Estimated by a model fitted to DFT

formula	symmetry	system	theory	remark	result
wurtzite ZnO	P6_3mc, No. 186	complex of a sulfur dopant on an oxygen site and a vanadium interstitial defect	ML-HSE06 hybrid DFT	shallow levels aren't counted	(3+/2+) triple donor level below the conduction band 1.3 eV
molybdenite (MoS2)	P6_3/mmc, No. 194	nitrogen–vacancy complex (N_S–V_S)	estimated HSE06 hybrid DFT	shallow levels aren't counted	(-/2-) double acceptor level below the conduction band 0.41 eV
wurtzite AlN	-	molybdenum–silicon complex (Mo_Al–Si_N)	surrogate HSE06 hybrid DFT	shallow levels aren't counted	(-/2-) double acceptor level below the conduction band 0.36 eV
monoclinic ordered Hf0.5Zr0.5O2	Pc, No. 7	manganese–lithium complex (Mn_Hf–Li_i), chemically ordered alloy	ML-predicted HSE06 hybrid DFT	shallow levels aren't counted	(3+/2+) triple donor level below the conduction band 5.11 eV
bixbyite In2O3	-	sodium–vacancy complex (Na_In–V_In)	ML-predicted HSE06 hybrid DFT	shallow levels aren't counted	(0/-) acceptor level below the conduction band 1.21 eV
monoclinic InGaZnO4	P2/m, No. 10	calcium–vacancy complex (Ca_Ga–V_Zn), chemically ordered alloy	ML-HSE06 hybrid DFT	shallow levels aren't counted	(0/2-) transition level below the conduction band 1.25 eV
cubic BN	F-43m, No. 216	gallium–oxygen complex (Ga_B–O_i)	ML-predicted HSE06 hybrid DFT	shallow levels aren't counted	(0/2-) transition level below the conduction band 1.85 eV
C	Fd-3m	Ga on C's site next to Se on C's site	ML-HSE06 hybrid DFT	shallow levels aren't counted	(0/-) acceptor level below the conduction band 0.74 eV
HfSiO4	I41/amd	vacancy of Si next to a vacancy of Si	ML-predicted HSE06 hybrid DFT	shallow levels aren't counted	(2+/0) transition level below the conduction band 6.94 eV
zircon (ZrSiO4)	-	fluorine–germanium complex (F_O–Ge_Si)	ML-HSE06 hybrid DFT	shallow levels aren't counted	(+/-) transition level below the conduction band 1.72 eV
4H-SiC	-	carbon–potassium complex (C_Si–K_i)	ML-estimated HSE06 hybrid DFT	shallow levels aren't counted	(+/-) transition level below the conduction band 0.2 eV
cubic Y2O3	Ia-3	Te on O's site next to interstitial Fe	ML-estimated HSE06 hybrid DFT	shallow levels aren't counted	(-/2-) double acceptor level below the conduction band 0.16 eV
anatase (TiO2)	-	indium–copper complex (In_Ti–Cu_i)	estimated HSE06 hybrid DFT	shallow levels aren't counted	(+/0) donor level below the conduction band 1.45 eV
diamond-cubic Ge	-	boron–manganese complex (B_Ge–Mn_i)	ML-estimated HSE06 hybrid DFT	shallow levels aren't counted	(+/0) donor level below the conduction band 0.28 eV
alpha-SnO	-	indium–silicon complex (In_Sn–Si_O)	ML-predicted HSE06 hybrid DFT	shallow levels aren't counted	(3+/-) transition level below the conduction band 0.03 eV
monoclinic Ga2O3	-	lithium–sodium complex (Li_Ga–Na_i)	surrogate HSE06 hybrid DFT	shallow levels aren't counted	(+/0) donor level below the conduction band 3.22 eV
orthorhombic HfO2	Pca2_1, No. 29	bromine–lithium complex (Br_O–Li_i)	surrogate HSE06 hybrid DFT	shallow levels aren't counted	(4+/2+) transition level below the conduction band 5.47 eV
cubic ZnTe	F-43m, No. 216	vacancy–vacancy complex (V_Te–V_Te)	surrogate HSE06 hybrid DFT	shallow levels aren't counted	(4+/2+) transition level below the conduction band 1.93 eV
low quartz (SiO2)	-	arsenic–chromium complex (As_Si–Cr_i)	estimated HSE06 hybrid DFT	shallow levels aren't counted	(0/-) acceptor level below the conduction band 1.71 eV
diamond cubic Si	-	vacancy–sodium complex (V_Si–Na_i)	ML-estimated HSE06 hybrid DFT	shallow levels aren't counted	(0/-) acceptor level below the conduction band 0.45 eV
α-Al2O3	R-3c, No. 167	lanthanum–nickel complex (La_Al–Ni_Al)	surrogate HSE06 hybrid DFT	shallow levels aren't counted	(-/2-) double acceptor level below the conduction band 1.42 eV
rutile SnO2	P4_2/mnm, No. 136	tungsten–zirconium complex (W_Sn–Zr_Sn)	estimated HSE06 hybrid DFT	shallow levels aren't counted	(2+/+) double donor level below the conduction band 0.57 eV